Learned estimates of DFT results for possibly hypothetical materials:

[ML-r2SCAN] orthorhombic AlW3N in Cmcm, No. 63: bulk over shear modulus = 2.26
[ML-r2SCAN] Sc2Zr3Ru2 in C2/m: bulk over shear modulus = 2.46
[ML-r2SCAN] tetragonal Mo8PaTbNa8O32 in I-4, No. 82: bulk over shear modulus = 2.35
[ML-r2SCAN] cubic Ga3Lu in Pm-3m, No. 221: bulk over shear modulus = 1.95
[ML-r2SCAN] tetragonal Co9Fe2Ti in P4/mmm, No. 123: bulk over shear modulus = 2.50
[ML-r2SCAN] trigonal NaYSeS in P-3, No. 147: bulk over shear modulus = 1.59
[ML-r²SCAN+rVV10] Ba7CaCu7Sb7Ir in P3m1: bulk over shear modulus = 1.94
[ML-r2SCAN] tetragonal Ge6Fe2SiS8 in P-4m2, No. 115: bulk over shear modulus = 1.50
[ML-r²SCAN+rVV10] monoclinic Sb5S7I in Cm, No. 8: bulk over shear modulus = 1.83
[ML-r2SCAN] orthorhombic Pt3Ru3Al7Y8 in Imm2, No. 44: bulk over shear modulus = 2.36
[ML-r2SCAN] monoclinic lithium metavanadate (LiVO3) in C2/c, No. 15: bulk over shear modulus = 1.94
[ML-r2SCAN] orthorhombic Rh2BBi in Pmc21, No. 26: bulk over shear modulus = 2.86
[ML-r2SCAN] tetragonal Pd4CaZn in P4/mmm, No. 123: bulk over shear modulus = 2.99
[ML-r2SCAN] orthorhombic Au6AlSc2 in Pbam, No. 55: bulk over shear modulus = 3.48
[ML-r2SCAN] W4CoSn in P4/mmm: bulk over shear modulus = 2.13
[ML-r2SCAN] Sr2Pd2MnSi in P4mm: bulk over shear modulus = 2.03